Estimated by a model fitted to DFT

surrogate HSE06 run on monoclinic HfO2 (space group P21/c), interstitial F next to interstitial N (remark: shallow levels aren't counted) finished: E(2+/1+) - E_VBM = 1.44 eV
ML-estimated HSE06 run on α-Al2O3 (space group R-3c, No. 167), iron–silicon complex (Fe_Al–Si_O) (remark: shallow levels aren't counted) finished: E(3+/2+) - E_VBM = 2.73 eV
ML-predicted HSE06 run on HfO4Zr (space group Pc, No. 7), vacancy–fluorine complex (V_Zr–F_i), an ordered alloy (remark: shallow levels aren't counted) finished: E(3-/5-) - E_VBM = 2.53 eV
ML-predicted HSE06 run on 4H-CSi, beryllium–iron complex (Be_C–Fe_i) (remark: shallow levels aren't counted) finished: E(0/1-) - E_VBM = 1.89 eV
estimated HSE06 run on wurtzite AlN, germanium–lithium complex (Ge_Al–Li_i) (remark: shallow levels aren't counted) finished: E(1-/2-) - E_VBM = 5.58 eV
ML-HSE06 run on diamond cubic Si (space group Fd-3m), Ag on Si's site next to Al on Si's site (remark: shallow levels aren't counted) finished: E(1+/0) - E_VBM = 0.11 eV
estimated HSE06 run on zinc-blende AsGa, manganese–vacancy complex (Mn_Ga–V_As) (remark: shallow levels aren't counted) finished: E(2+/0) - E_VBM = 0.18 eV